Rough figures, taken from calculations and perturbed at random.

Going by approximate HSE06 hybrid DFT, the binding energy (positive if they attract) (between neutral defects) for the Cl_S–W_Mo complex in 2H-molybdenum(IV) sulfide should be 0.14 eV.
When the V_Zn–H_i complex in zinc-blende ZnS (F-43m, #216) is treated with approximate HSE06 hybrid DFT, the binding energy (positive if they attract) (between neutral defects) is 3.57 eV.
Approximate HSE06 hybrid DFT predicts the binding energy (positive if they attract) (between neutral defects) for the O_P–Si_In complex in indium(III) phosphide to be about 0.72 eV.
The approximate HSE06 hybrid DFT binding energy (positive if they attract) (between neutral defects) for the W_In–Zn_Ga complex in monoclinic IGZO (P2/m, #10, an ordered alloy) is 2.18 eV.
Property: binding energy (positive if they attract) (between neutral defects); system: the Mg_Ga–N_As complex in gallium(III) arsenide; approximate HSE06 hybrid DFT value: about 0.72 eV.
Question: For N on O's site next to S on O's site in wurtzite ZnO (P63mc) (remark: N_O–S_O can rearrange into a lower defect), what is the binding energy (positive if they attract) (between neutral defects) in approximate HSE06 hybrid DFT? Answer: 0.20 eV.
In approximate HSE06 hybrid DFT, the binding energy (positive if they attract) (between neutral defects) associated with the La_Hf–H_i complex in monoclinic ordered Hf0.5Zr0.5O2 (Pc, #7, an ordered alloy) is about 5.10 eV.
In this work, the binding energy (positive if they attract) (between neutral defects) for the N_O–V_Zn complex in zinc(II) oxide (remark: N_O–v_Zn can rearrange into a lower defect) at the approximate HSE06 hybrid DFT level is about 2.90 eV.
Applied to the Sr_Zr–F_i complex in m-zirconium oxide (remark: Sr_Zr–F_i(0) can rearrange into a lower defect; the host may rearrange around Sr_Zr–F_i(0); Sr_Zr–F_i can rearrange into a lower defect; the host may rearrange around Sr_Zr(0); the host may rearrange around F_i(0); F_i can rearrange into a lower defect), approximate HSE06 hybrid DFT gives the binding energy (positive if they attract) (between neutral defects) as about 1.1 eV.
The approximate HSE06 hybrid DFT data give the binding energy (positive if they attract) (between neutral defects) for the F_O–H_i complex in α-aluminium oxide as 4.4 eV.
